| Formula | Space group | Functional | Remark | Highest zone-center phonon [cm⁻¹] |
|---|---|---|---|---|
| monoclinic HCa$_{2}$SiN$_{3}$ | P2$_{1}$/c | ML-r2SCAN meta-GGA | without LO-TO splitting | 2573 |
| Ba6CaHf(BO3)6 | R-3 | ML-HSE06 hybrid DFT | without LO-TO splitting | 1336 |
| tetragonal lanthanum phosphate | I4$_{1}$/a | ML-r2SCAN meta-GGA | without LO-TO splitting | 1026 |
| orthorhombic Ti$_{3}$In$_{2}$Si$_{3}$BiSe$_{13}$ | C222$_{1}$ | ML-r²SCAN+rVV10 | without LO-TO splitting | 496 |
| monoclinic Mg$_{2}$ZnS$_{3}$ | Cc | ML-r²SCAN+rVV10 | without LO-TO splitting | 361 |
| hexagonal SeB$_{2}$ | P6/mmm | ML-r2SCAN meta-GGA | without LO-TO splitting | 1035 |
| Y2Te2Se | Cc | ML-r²SCAN+rVV10 | without LO-TO splitting | 198 |
| rhombohedral lithium metaphosphate | R$\bar{3}$ | ML-r2SCAN meta-GGA | without LO-TO splitting | 1042 |